Formula & Space group & Case & Method & Remark & Transition level above valence band (0/-1) [eV] \\
\hline
CdZnGe2P4 & I-4, tetragonal & sodium-on-cadmium substitution (Na_Cd) & ML-hybrid DFT (HSE06) & further charges may be stable & 0.0 \\